Neural-network predictions for known or invented materials (not simulated directly):

ML-r2SCAN gives olivine-type Mg₂SiSe₄ (temperature: 300 K) an isotopically pure lattice thermal conductivity of 2.92 W/(m·K).

ML-r2SCAN predicts that TaSi3 on amorphous HfO2 with 7 O/nm² between them (remark: a learned potential made the glass; this method failed a lab check) has an effective work function (EWF) of 3.91 eV.

ML-PBEsol gives tetragonal WTiN(102) surface (P4/nmm, no. 129) a surface energy of 2.76 J/m2.

ML-r2SCAN gives monoclinic In₃RbS₅ (C2/m, no. 12) a bulk modulus B of 36.4 GPa.

ML-HSE06 with spin–orbit coupling gives Si₁₋ₓGeₓ (x = 0.90625)/Si₀.₄₃₇₅Ge₀.₄₃₇₅Sn₀.₁₂₅ (substrate: InP(001)) (remark: this method failed a lab check) a valence band offset (Si₀.₀₉₃₇₅Ge₀.₉₀₆₂₅ relative to Si₀.₄₃₇₅Ge₀.₄₃₇₅Sn₀.₁₂₅) of 0.20 eV.

ML-r2SCAN gives Ba6RhPtAg2 (P21/c) an estimated E_g of 0.00 eV.

ML-r2SCAN predicts that cubic Pt₂Cu (Fd3̄m, no. 227) has an E_form of -0.10 eV/atom.

ML-r2SCAN gives monoclinic Mo₂W₃V₂ (C2/m, no. 12) an E_form of -0.08 eV/atom.